The following values are all machine-learning estimates of the named functional's results, rather than calculations or measurements. Some random noise has been added.

Our estimated r2SCAN estimate of the interface segregation energy for a single vanadium interstitial sitting between the Ca film and the Si(111) surface (remark: an idealized interface) is about -0.95 eV.
Density functional theory with estimated r2SCAN puts the interfacial work of separation for an overlayer of Ba(110) on N-ended antiperovskite-type Ti3AlN(001) with H at an areal density of 6.7 nm^-2 at the buried interface (remark: not checked against measurements) at 1.42 J/m2.
In the estimated r2SCAN description of the H_i defect at the interface between Lu5Si3 and Si(001) (remark: an idealized interface), the best-site segregation energy is -1.22 eV.
The pair binding strength (energy by which the neutral pair lies below its separate neutral constituents) that estimated HSE06 assigns to InP (F-43m) containing a vacancy left by a missing In atom and the Ag interstitial as nearest neighbours is about 3.05 eV.
For reference, the estimated HSE06 neutral-pair binding energy (positive when the pair is more stable than its separate neutral parts) for the nearest-neighbour configuration of a single Mo interstitial and a single Ca atom replacing Ge in Ge is about 2.3 eV.
Modelling SiGe, ordered as zinc blende (the real alloy is random) with a single Pd atom replacing Ge sitting right next to a single Cu interstitial with estimated HSE06, one finds that the neutral-state binding energy is 1.80 eV.
Turning to H substituting for Ge directly beside interstitial O in SiGe, ordered as zinc blende (the real alloy is random), the estimated HSE06 complex binding energy (sum of the two neutral formation energies minus that of the neutral pair) amounts to 2.86 eV.
